Predictions of a model fitted to DFT for real and hypothetical materials (not simulated directly).

[ML-r²SCAN] V5AuRh2 (space group P-4m2): modulus of the electron spin polarization P(EF) = 0 %